Predictions of a model fitted to DFT for real and hypothetical materials.

[ML-r²SCAN+rVV10] cubic TiN(100) on hexagonal Ho(10-11), fit 3: contact potential = -0.46 eV
[ML-r²SCAN+rVV10] Rb₅PSe₄Cl₂ (space group Amm2): distance to the next conduction band = 0.93 eV